Properties predicted by machine learning:

We ran ML-r²SCAN+rVV10 with HSE06 band edges on CuZn(110) bonded to Zr-ended SrZrO3(010) (orthorhombic perovskite structure) and found that its ΦBn is 2.08 eV. When Pb(001) on Y2Si2O7(111) (thortveitite structure) is calculated with ML-r²SCAN+rVV10 with HSE06 band edges, the ΦBn is 2.56 eV. We ran ML-r²SCAN+rVV10 with HSE06 band edges on Ru(0001) on BP(110) (zinc blende structure) and found that its ΦBn is 1.39 eV. We ran ML-r²SCAN+rVV10 with HSE06 band edges on Cd(0001) on LiCl(110) (rock salt structure) and found that its ΦBn is 3.74 eV. We ran ML-r²SCAN+rVV10 with HSE06 band edges on Co(0001) bonded to In2O3(11−20) (corundum structure) and found that its ΦBn is -0.52 eV. We ran ML-r²SCAN+rVV10 with HSE06 band edges on Ni(111) bonded to CaMoO4(001) (scheelite structure) and found that its ΦBn is 0.72 eV. When Rh(111) bonded to CaTiO3(100) (orthorhombic perovskite structure) is calculated with ML-r²SCAN+rVV10 with HSE06 band edges, the ΦBn is 0.44 eV. When Ni(001) bonded to YAlO3(010) (orthorhombic perovskite structure) is calculated with ML-r²SCAN+rVV10 with HSE06 band edges, the ΦBn is 4.04 eV. We ran ML-r²SCAN+rVV10 with HSE06 band edges on Fe(110) bonded to BN(0001) (layered boron nitride structure) and found that its ΦBn is 2.75 eV. We ran ML-r²SCAN+rVV10 with HSE06 band edges on Mo(110) on BaO(001) (rock salt structure) and found that its ΦBn is 0.49 eV. When In(101) on MgCO3(10−14) (calcite structure) is calculated with ML-r²SCAN+rVV10 with HSE06 band edges, the ΦBn is 2.35 eV. We ran ML-r²SCAN+rVV10 with HSE06 band edges on RuAl(110) on SiC(11−20) (4H structure) and found that its ΦBn is 1.63 eV.